These calculated values have been blurred a little, so none is exact

Formula; Space group; Case; Theory; Remark; Result
2H-AlN; -; one O atom in place of a host N atom paired with Ca at a site normally held by Al at nearest-neighbour distance; approximate HSE06; -; CBM-referenced depth of ε(+1/0) 5.08 eV
theta-Al2O3; C2/m; F on O's site next to Mg on Al's site; approximate HSE06; -; charge transition level (0/-2) below the conduction band minimum 0.03 eV
zinc-blende GaAs; F-43m; Cu_Ga-Ga_As pair; approximate HSE06; "Cu_Ga–Ga_As(+2) can rearrange into a lower defect; Cu_Ga–Ga_As can rearrange into a lower defect"; transition level below conduction band (+2/0) 0.9 eV
Hf0.5Zr0.5O2 in hafnia's polar orthorhombic form, with Hf and Zr in alternate (001) planes; -; Mg_Hf-W_Hf complex; approximate HSE06; "some electrons of Mg_Hf–W_Hf(-5) may be the host's own; Mg_Hf–W_Hf(-5) may not be converged; some electrons of Mg_Hf–W_Hf(-6) may be the host's own; Mg_Hf–W_Hf(-6) may not be converged"; depth of the -5/-6 level below the CBM 0.15 eV
crystalline InGaZnO4, with Ga and Zn ordered in rows; -; complex of a vacancy left by a missing Ga atom and Zn on the Ga sublattice at nearest-neighbour separation; approximate HSE06; "the host may rearrange around Zn_Ga–v_Ga(+2); Zn_Ga–v_Ga(+2) has rearranged away from the named sites; Zn_Ga–v_Ga(+1) can rearrange into a lower defect; the host may rearrange around Zn_Ga–v_Ga(+1)"; depth of the +2/+1 level below the CBM 2.46 eV
alpha-quartz SiO2; P3221; Hf occupying one Si site with the C-on-O substitution as its nearest neighbour; approximate HSE06; "C_O–Hf_Si(+2) may not be converged; C_O–Hf_Si(+1) may not be converged; the host may rearrange around C_O–Hf_Si(+1); the host may rearrange around C_O–Hf_Si(+2)"; E_C − ε(+2/+1) 5.02 eV
4H-SiC; -; substitutional Mg on the Si sublattice paired with a F_i interstitial; approximate HSE06; -; +1/0 level below the conduction band minimum 2.68 eV
cassiterite (SnO2); -; N replacing an O atom; approximate HSE06; "N_O(+4) may not be converged; the host may rearrange around N_O(+4)"; energy of the +4/0 transition below the conduction band bottom 1.7 eV
o-HfO2; Pca21; nearest-neighbor pair of Y replacing a Hf atom and Ta on the Hf site; approximate HSE06; "some electrons of Ta_Hf–Y_Hf(-4) may be the host's own; some electrons of Ta_Hf–Y_Hf(-5) may be the host's own; Ta_Hf–Y_Hf(-5) may not be converged"; E_C − ε(-4/-5) 0.41 eV
MgO; Fm-3m; Mg vacancy; approximate HSE06; -; distance of the +1/0 level below the conduction band 5.7 eV
wurtzite GaN; P63mc; Zn_Ga substitutional defect as a nearest neighbour of one Mn atom in place of a host Ga atom; approximate HSE06; -; -1/-2 level below the conduction band minimum 0.64 eV
hexagonal La2O3; -; C atom occupying an O site; approximate HSE06; the host may rearrange around C_O(+2); E_C − ε(+2/0) 2.58 eV
hafnon, HfSiO4; -; single O vacancy as a nearest neighbour of N on the O sublattice; approximate HSE06; "the host may rearrange around N_O–v_O(+6); N_O–v_O(+6) may not be converged"; E_C − ε(+6/+3) 6.22 eV